Machine-learning estimates, not calculations

Within ML-predicted r2SCAN, interstitial Sb diffusion in corundum alumina (3+ charge state) is found to have a migration barrier of 3.03 eV.

Within surrogate HSE06, a defect pair of Si on the Hf site and B on the Hf site (SiHf–BHf) in baddeleyite-type hafnium oxide is found to have a binding energy (positive if they attract) (Fermi level at the host's own trapped hole's level) of 0.89 eV.

A defect pair of Hf on the La site and B on the La site (HfLa–BLa) in hexagonal lanthanum oxide (P3̄m1, trigonal) was studied in estimated HSE06, where its binding energy (positive if they attract) (Fermi level at mid-gap) equals 0.49 eV.

A defect pair of K on the B site and I on the N site (KB–IN) in h-boron nitride (P6₃/mmc, hexagonal) was studied in surrogate HSE06, where its binding energy (positive if they attract) (between neutral defects) equals 6.56 eV.

Na on Al's site next to Sn on Al's site in rhombohedral LaAlO3 (R-3c) was studied in ML-predicted HSE06, where its binding energy (positive if they attract) (Fermi level at mid-gap) equals 0.33 eV.

A defect pair of a vacant O site and Mo on the Sr site (VO–MoSr) in tetragonal strontium titanate (I4/mcm, tetragonal) was studied in ML-predicted HSE06, where its binding energy (positive if they attract) (Mo_Sr(+2) + v_O(+2) → Mo_Sr–v_O(+4)) equals 0.09 eV.

Within ML-predicted HSE06, a defect pair of a Co interstitial defect and a substitutional Au atom (Coᵢ–Au_{Si}) in silicon (Si) (remark: shallow levels aren't counted) is found to have a transition level above valence band (0/-1) of 0.76 eV.

Within ML-HSE06, Be on Zr's site next to interstitial Fe in HfZrO4 (Pc) (an ordered alloy) (remark: shallow levels aren't counted) is found to have a transition level above valence band (+1/0) of 2.53 eV.

Within ML-predicted HSE06, a defect pair of a Co interstitial defect and Al on the Ti site (Coᵢ–Al_{Ti}) in rutile titanium dioxide (P4₂/mnm, tetragonal) (remark: shallow levels aren't counted) is found to have a transition level above valence band (+3/+2) of 0.33 eV.

A defect pair of Zn on the Ga site and Ta on the Ga site (ZnGa–TaGa) in beta-gallium oxide was studied in estimated HSE06, where its binding energy (positive if they attract) (Fermi level at the conduction band's bottom) equals 0.22 eV.

A defect pair of a C interstitial defect and B on the Be site (Cᵢ–B_{Be}) in bromellite (beryllium oxide) was studied in ML-predicted HSE06 (remark: shallow levels aren't counted), where its transition level above valence band (-1/-3) equals 8.37 eV.

A defect pair of a Li interstitial defect and a Cu interstitial defect (Liᵢ–Cuᵢ) in zinc-blende SiGe (compositionally ordered alloy) was studied in ML-estimated HSE06, where its binding energy (positive if they attract) (Cu_i(+1) + Li_i(+1) → Cu_i–Li_i(+2)) equals -0.1 eV.

Within ML-estimated r2SCAN, interstitial Ge diffusion in zinc telluride (ZnTe) (4+ charge state) is found to have a migration barrier of 1.35 eV.

Within ML-predicted HSE06, interstitial Ag diffusion in zinc oxide (ZnO) (2+ charge state) is found to have a migration barrier of 0.62 eV.

A defect pair of As on the Si site and As on the Si site (AsSi–AsSi) in β-silicon nitride was studied in ML-predicted HSE06, where its binding energy (positive if they attract) (As_Si(-3) + As_Si(-1) → As_Si–As_Si(-4)) equals -0.68 eV.

A defect pair of interstitial Ga and interstitial Ga (Gaᵢ–Gaᵢ) in gallium nitride (GaN) was studied in estimated HSE06, where its binding energy (positive if they attract) (Ga_i(+1) + Ga_i(+1) → Ga_i–Ga_i(+2)) equals 0.58 eV.